ML estimates for real and hypothetical materials

Formula  Space group  Theory  Modulus of rigidity [GPa]
O₇Pb₃Ru  Cmmm, orthorhombic  ML-r2SCAN meta-GGA  57
O₄V₂Y  Pmmn, orthorhombic  ML-r²SCAN+U  72
Cr₄GeN₂Sn  P-6m2, hexagonal  ML-r2SCAN meta-GGA  67
C₂₂H₂₆Co₂Br₈O₁₈  P-1, triclinic  ML-r²SCAN+rVV10  9